crystal; space group; case; method; result
Ba2Ca4Li2O17V4; P21; at 300 K; ML-r2SCAN meta-GGA; phononic part of the thermal conductivity 1.15 W/mK
Rh3AuCa8; C2/m; -; ML-r2SCAN meta-GGA; minimum reflectance of the dip 43.5 %
Mg15O16Te; Cm; -; ML-HSE06, on the structure from r²SCAN, of the electrons alone, at long wavelengths; refractive index 1.82
La2PdGe3; Cm; -; ML-r2SCAN meta-GGA; abs. cross section per particle volume (small sphere in water, 400–700 nm) 14.1 μm²/μm³